Estimated by a model fitted to DFT

| Crystal | Symmetry | System | Theory | Result |
|---|---|---|---|---|
| cubic Ca1 F2 | Fm-3m | substitutional titanium impurity at the calcium site adjacent to a substitutional phosphorus impurity at the calcium site (TiCa–PCa) | estimated HSE06 | E_bind (P_{Ca}^+1 + Ti_{Ca}^+1 → (P_{Ca}-Ti_{Ca})^+2, positive = bound) 0.46 eV |
| zinc-blende ZnS | - | K on Zn's site next to interstitial Ni | estimated HSE06 | E_bind (K_{Zn}^-1 + Ni_{i}^+1 → (K_{Zn}-Ni_{i})^0, positive = bound) 0.76 eV |
| 2H-WSe2 | P6_3/mmc | substitutional sulfur impurity at the selenium site adjacent to a substitutional niobium impurity at the tungsten site (SSe–NbW) | estimated HSE06 | E_bind (neutral defects, positive = bound) 0.01 eV |
| alpha-GaN | - | gallium vacancy adjacent to a gallium vacancy (VGa–VGa) | surrogate HSE06 | E_bind (V_{Ga}^-2 + V_{Ga}^-1 → (V_{Ga}-V_{Ga})^-3, positive = bound) 0.09 eV |
| 2H-WS2 | P63/mmc | Mg on W's site next to interstitial vanadium (V, which isn't a vacancy) | ML-predicted HSE06 | E_bind (EF at the VBM, positive = bound) 1.72 eV |
| ferroelectric orthorhombic HfO2 | - | interstitial copper atom adjacent to a substitutional titanium impurity at the hafnium site (Cu_{i}–Ti_{Hf}) | ML-predicted HSE06 | E_bind (EF at the CBM, positive = bound) -0.1 eV |
| diamond (C) | - | interstitial sodium atom adjacent to magnesium at a substitutional site (Na_{i}–Mg_{C}) | estimated HSE06 | E_bind (Mg_{C}^-2 + Na_{i}^+1 → (Mg_{C}-Na_{i})^-1, positive = bound) 3.44 eV |
| h-BN | P63/mmc | C on N's site next to Cd on B's site | ML-HSE06 | E_bind (EF at the CBM, positive = bound) -1.23 eV |
| alpha-quartz SiO2 | P3_221 | substitutional yttrium impurity at the silicon site adjacent to a substitutional yttrium impurity at the silicon site (YSi–YSi) | ML-HSE06 | E_bind (Y_{Si}^+1 + Y_{Si}^+1 → (Y_{Si}-Y_{Si})^+2, positive = bound) 1.33 eV |
| zincblende InP | - | substitutional silicon impurity at the indium site adjacent to a substitutional scandium impurity at the indium site (SiIn–ScIn) | ML-estimated HSE06 | E_bind (EF at the VBM, positive = bound) -0.01 eV |
| beta-Si3N4 | - | substitutional sulfur impurity at the nitrogen site adjacent to a substitutional boron impurity at the silicon site (SN–BSi) | ML-HSE06 | E_bind (B_{Si}^-1 + S_{N}^-1 → (B_{Si}-S_{N})^-2, positive = bound) 0.28 eV |
| beta-Ga2O3 | C2/m | N on O's site next to interstitial O | ML-predicted HSE06 | E_bind (N_{O}^-1 + O_{i}^0 → (N_{O}-O_{i})^-1, positive = bound) 0.58 eV |